Compound  Space group  System  Functional  Result
Ca3RhSn3  C2/m, no. 12  -  ML-r²SCAN  maximum plasma frequency 4.06 eV
Ba4OSe3  Pmm2, no. 25  -  ML-r2SCAN+rVV10  band gap pressure coefficient -50 meV/GPa
Ni5Pt2  C2/m  (100) surface  ML-r²SCAN  isotropic surface stress f (tensile positive) 1.84 N/m
LaSc5Ru4  P4/mmm, no. 123  -  ML-r²SCAN  minimum unscreened plasma frequency 3.42 eV
tetragonal Ca2ZnN2(001)/orthorhombic BaTiO3(100) interface  -  -  ML-r2SCAN+rVV10  shortest interatomic distance across the interface 1.96 Å
ZrVHf2O7  C2, no. 5  -  ML-r2SCAN+U and HSE06  longitudinal piezoelectric d constant maximised over direction 2.4 pC/N
Sr3CrScO6  R-3c, no. 167  -  ML-r2SCAN+U  stiffness matrix element C12 76 GPa
HfAl6Ge  Pm-3, no. 200  -  ML-r²SCAN  interband ε_2 at 1.5 eV 51.3
SiAu5Sb2  Immm, no. 71  -  ML-r²SCAN  total density of states (TDOS) at E_F 0.367 per eV per atom
C20H15AuN2Sn  C2/c, no. 15  -  ML-r2SCAN+SOC  conduction-band spin splitting 0.0 meV
WNi3  Pmmn, no. 59  -  ML-r²SCAN  ρ·λ 11.9 ×10⁻¹⁶ Ω m²
La5TaV2FeHg2O18  P1, no. 1  -  ML-r2SCAN+U  phonon free energy F_ph(600 K) -81 meV/atom
Zr2CoGa6  Fm-3m, no. 225  -  ML-r²SCAN  Debye temp. 359 K
Pu2IrZn8  P4/mmm, no. 123  -  ML-r²SCAN  ρ·λ 28.1 ×10⁻¹⁶ Ω m²
ordered CaSe0.8S0.2  P-1, no. 2  at 300 K  ML-r2SCAN+rVV10  median mean free path (MFP) of heat-conducting phonons 47 nm
ScHfNi2Ga4  Amm2, no. 38  -  ML-r²SCAN  absorption cross section per unit volume of a small sphere in water from 400 to 700 nm 13.8 μm²/μm³